| Compound | Space group | System | Functional | Remark | Result |
|---|---|---|---|---|---|
| rhombohedral Mg₂SeBr₂ | R3̄m, No. 166 | - | ML-r2SCAN+rVV10 | - | hole effective mass mh* 1.45 m₀ |
| hexagonal tungsten disulphide | P6₃/mmc, No. 194 | P dopant on a S site (P_S) | an ML model of the study of a defect (r2SCAN+rVV10, against HSE06's band edges) | further charges may be stable | E_f(defect) at EF = (EV + EC)/2 for the most favorable chemical potentials 0.45 eV |
| monoclinic BaAu₃GaS₄ | P2₁/c, No. 14 | vanadium dopant on a Ga site | ML-r2SCAN with HSE06 band edges | further charges may be stable | E(0/−) - E_VBM 1.99 eV |
| TiSi(001)/WSe₂(0001) stack | - | - | ML-r2SCAN+rVV10 | this method failed a lab check | interfacial work of separation 0.55 J/m² |
| tetragonal Si₄H₁₇C₁₂N₃O₁₇ | I4̄, No. 82 | - | ML-r2SCAN+rVV10 | - | effective mass of electrons 15.0 m₀ |
| amorphous Te67Nb25H8 oxide | - | - | ML-r2SCAN with HSE06's shift | a learned potential made the glass; this method failed a lab check | estimated Tauc gap 3.59 eV |
| DySb3S6 | P63cm | - | ML-r2SCAN+rVV10 | - | hole effective mass mh* 1.31 m₀ |
| Si₀.₄₄Sc₀.₂₃Ta₀.₂₁Al₀.₁₂O₁.₃₃N₀.₄ glass | - | - | ML-HSE06 | a learned potential made the glass | estimated band gap (tail states included) 4.02 eV |
| amorphous SiO2/HfO2 with an oxide layer of 50% Lu and 50% Nd | - | - | ML-r2SCAN | a learned potential made the glass; this method failed a lab check; the HfO2 is largely crystalline | Vt shift -0.416 V |
| Pa3Mn3C | Fd-3m | - | ML-r2SCAN | without LO-TO splitting | maximum zone-center phonon frequency (no LO-TO splitting) 489 1/cm |
| amorphous Fe79B21 oxide | - | - | ML-r2SCAN+rVV10 | a learned potential made the glass | mass density 4.50 g/cm3 |
| triclinic Ti₃Mn₄NbZn₁₄Ni₈ | P1̄, No. 2 | - | ML-r2SCAN | - | E_form -0.22 eV atom⁻¹ |